Properties predicted by machine learning for known or invented materials (not simulated directly):

Ru2CrSi (Fm-3m) was studied in ML-DFT (r2SCAN), where its universal anisotropy index equals 0.036.
Within ML-DFT (r2SCAN), LaPtGe3 (I4mm, no. 107) is found to have a lowest plasmon of 15.0 eV.
Within ML-DFT (r2SCAN), BaSrB2O5 (P21/c, no. 14) is found to have a hydrostatic bulk modulus of 61 GPa.
Within ML-DFT (r2SCAN), VIrPt2 (Pmmn, no. 59) is found to have a states at Fermi level with spin-orbit coupling of 0.72 per eV per atom.